Calculated results with some random noise added

At the approximate HSE06 level, the -1 state of the As interstitial in Si (space group Fd-3m) (diamond-cubic) shows a rate-limiting migration barrier (in all three dimensions) of 0.58 eV.
At the approximate r2SCAN level, S on interstitial sites [+2] in ZrO2 (monoclinic) shows a diffusion barrier (within the (1 0 0) plane) of 1.93 eV.
According to approximate HSE06, Ca at a site normally held by Ga directly beside the Mn_Ga substitutional defect in wurtzite GaN has a transition level for 0/-1 relative to the VBM of 1.77 eV.
At the approximate HSE06 level, a single Mg atom replacing Hf adjacent to substitutional Sr on the Hf site in HfO2 (space group Pca21) (remark: the host may rearrange around Mg_Hf–Sr_Hf(0); the host may rearrange around Mg_Hf–Sr_Hf(-2)) shows a position of the 0/-2 level above the VBM of 0.99 eV.
At the approximate HSE06 level, a strontium atom occupying a hafnium site in HfZrO4 (space group Pc) (an ordered alloy) shows a depth of the 0/-2 level below the CBM of 4.54 eV.
At the approximate HSE06 level, B on the C site paired with a C vacancy with charge +1 in SiC (4H) shows a long-range migration barrier (within the (0 0 1) plane) of 5.04 eV.
At the approximate HSE06 level, substitutional Hf on the Al site next to substitutional Y on the Al site in alpha-Al2O3 (space group R-3c) (remark: some electrons of Hf_Al–Y_Al(-2) may be the host's own; some electrons of Hf_Al(-2) may be the host's own) shows a binding energy (positive if they attract) (Hf_Al(-2) + Y_Al(0) → Hf_Al–Y_Al(-2)) of 0.93 eV.